ML-r2SCAN gives the (110) surface of Bi2 C1 La4 (No. 139) a WF of 2.43 eV.
ML-r2SCAN gives the (001) surface of As1 Sc2 Se1 (No. 129) a WF of 3.30 eV.